Surrogate-model predictions for possibly hypothetical materials.

ML-DFT (r2SCAN) run on CuGaZn2SeS3 (C2221, #20) finished: static dielectric constant ε0 = 9.4
ML-r²SCAN+rVV10 run on amorphous Sb36Se51S13 (remark: a learned potential made the glass) finished: per-atom formation energy = -0.16 eV per atom